Within ML-r²SCAN, Al16Pt7Ti6 (Fm-3m) is found to have a room-temperature resistivity of 77 μΩ·cm.

Within ML-r²SCAN, a-SiO2/(Ce,Po)Ox/a-HfO2 (Ce:Po = 50:50 in the interlayer) (remark: a learned potential made the glass; this method failed a lab check; the HfO2 is largely crystalline) is found to have a threshold voltage shift ΔVth of -0.709 V.

Mo2N in contact with AlGaN2(000-1) was studied in ML-r²SCAN with HSE06 band edges (remark: this method failed a lab check), where its electron Schottky barrier equals 2.35 eV.

O migration by the vacancy mechanism in CH3NH3C4H5O6 (P1) (charge: -2, path: the easiest) was studied in ML-r²SCAN on a learned potential's paths, where its migration energy barrier equals 0.84 eV.

Within ML-r²SCAN+rVV10 with HSE06 band edges, a F monovacancy (V_{F}) in As2CaF12 (P-1) (remark: further charges may be stable) is found to have a charge-state transition level (0/−) referenced to the VBM of 5.36 eV.

Within ML-r²SCAN+rVV10 with HSE06 band edges, B35 CoSn(0001) on hexagonal BeO(0001)A (remark: this method failed a lab check) is found to have an electron Schottky barrier of 5.06 eV.

Within ML-r²SCAN with HSE06's shift, melt-quenched amorphous Sc0.82Y0.15La0.03O0.86N0.42 (remark: a learned potential made the glass; this method failed a lab check) is found to have an estimated Eg (Tauc) of 3.47 eV.

Within ML-r²SCAN+rVV10, monolayer α-In2Se3 (tetrahedral In down) on Sb(01-12) is found to have an unrelaxed separation energy per unit area of 0.28 J/m2.

Within ML-r²SCAN, the (01-15) surface of Ir8Si (R-3) is found to have a work function of 5.34 eV.

Within ML-r²SCAN+rVV10, a two-layer Nb2PdS6 slab (remark: this method failed a lab check) is found to have a separation work of 0.350 J/m2.

Within an ML model of a learned potential, amorphous As33Ge11Se45Te11 is found to have a ρ of 4.37 g/cm3.

the BaSnxTi1−xO3 (x = 0.25)/KTaxNb1−xO3 (x = 0.75) heterojunction on a (001) BiSc0.25Lu0.75O3 substrate was studied in an ML model of a dielectric-dependent hybrid + SOC (remark: this method failed a lab check), where its conduction band step from the first layer to the second layer equals -0.08 eV.

Within ML-r²SCAN with HSE06 band edges, interstitial O in InAl2TiO6 (Pbcn) (remark: further charges may be stable) is found to have a charge-state transition level (+/0) referenced to the VBM of 0.75 eV.

AuBr3Cs (I4/mmm) was studied in ML-r²SCAN and r²SCAN+rVV10, where its static dielectric constant κ equals 17.5.

Within ML-r²SCAN, HoSb3Se6 (P21/m) is found to have an ε_elec from r2SCAN of 11.9.

Fe5Si3 in contact with F-terminated diamond(100) was studied in ML-r²SCAN, where its interface energy E_int equals -1.78 J/m2.

Within ML-r²SCAN+rVV10, Ag2In2Se3Te (C2) (remark: without LO-TO splitting) is found to have a highest phonon wavenumber at q = 0 (without LO–TO splitting) of 206 cm⁻¹.

Within ML-r²SCAN, a BrTa gate on HfO2 (remark: a learned potential made the glass) is found to have an unrelaxed interfacial separation energy per unit area of 1.01 J/m2.

Within ML-r²SCAN+rVV10, the (0001) surface of GeTa2Se2S4 (R3m) is found to have a surface energy per unit area of 0.15 J/m2.

phosphorene monolayer in contact with Ni(100) was studied in ML-r²SCAN+rVV10 with HSE06 band edges (remark: this method failed a lab check), where its electron Schottky barrier equals 0.52 eV.

Within ML-r²SCAN+rVV10 with HSE06 band edges, cubic NaCl(110)/tetragonal SnO2(100) is found to have a valence band step from the substrate to the film of 0.07 eV.

Within ML-r²SCAN+rVV10, α-In2Se3 monolayer (tetrahedral In down) in contact with Ru(0001) is found to have an unrelaxed separation energy per unit area of 2.20 J/m2.

Within ML-r²SCAN+rVV10 with HSE06 band edges, P63/mmc Tc(0001) on R-3m GeSb2Te4(0001) (remark: this method failed a lab check) is found to have an electron Schottky barrier of -0.14 eV.

Within ML-r²SCAN+rVV10 with HSE06 band edges, P4/nmm TmOI(001) on Pa-3 PtAs2(100) (remark: 4f levels left out) is found to have a valence band step from the substrate to the film of -1.44 eV.

Within ML-HSE06, Li at the Mg position (Li_{Mg}) in Ge2MgS2 (P-3m1) (remark: further charges may be stable) is found to have a charge-state transition level (+/0) referenced to the VBM of 0.01 eV.

Within ML-r²SCAN+rVV10, a neutral Mg monovacancy (V_{Mg}) in Al16Li16Mg8S2Se37 (P1) (magnesium-rich environment) is found to have a formation energy of 2.92 eV.

AlHf2N9Zr4 (P1) was studied in ML-r²SCAN, where its estimated energy band gap equals 1.18 eV.

Fm-3m CoSi2(111) on R3m GeTe(11-20) was studied in ML-r²SCAN+rVV10 with HSE06 band edges (remark: this method failed a lab check), where its electron Schottky barrier equals 0.64 eV.

Within ML-r²SCAN, CuNbSc (Pnma) is found to have a formation enthalpy of -0.07 eV/atom.

MgRh2TiO6 (R3) was studied in ML-r²SCAN+U, where its conduction-band effective mass equals 2.39 mₑ.

The (102) surface of Al4Sb3As (I-42m) was studied in an ML model of the study of adsorption in HSE06 (starting from r²SCAN+rVV10's structures), where its energy of sulfur adsorption with the Heyd–Scuseria–Ernzerhof (HSE06) functional equals -0.35 eV.

Within ML-r²SCAN with HSE06 band edges, a Ni self-interstitial (Ni_{i}) in As2Lu2NiRu (F-43m) (remark: further charges may be stable) is found to have a charge-state transition level (+/0) referenced to the VBM of 0.37 eV.